These calculated values have been blurred a little, so none is exact.

Approximate hybrid DFT (HSE06) predicts the binding energy (positive if they attract) (Fermi level at the valence band's top) for the N_As–C_As pair in ZB GaAs to be about -0.17 eV.
Note on a (11-22) grain boundary of ruthenium whose interstitial holes 2 and 3 are both filled by C: segregation energy per defect with approximate r²SCAN (VASP, on a learned potential's structure, cutoff ev: 450, mesh ang: 32, semicore: True) is -0.85 eV.
We consider Sb_N at the Al₀.₂₅Ga₀.₇₅N/GaN(0001) interface (2.85×10¹⁴ atoms/cm²), for which the approximate hybrid DFT (HSE06) shift of the band offsets (Al0.25Ga0.75N less GaN) is about -0.14 eV.
The approximate DFT (r2SCAN) functional places the migration barrier (in all three dimensions) for Alᵢ migration in Cu₂O (Pn-3m, #224, cuprite, charge state +1) (remark: The r2SCAN search in the smaller supercell gave a path whose top lies 0.6 eV above this path's highest saddle in that same cell; r2SCAN's barrier changed by +0.35 eV from the smaller supercell to the larger, so it may not be converged in the cell's size; In r2SCAN a form with the displaced host atom further from the guest, or the host further rearranged, lies up to 0.2 eV below the lowest compact form) at about 0.3 eV.
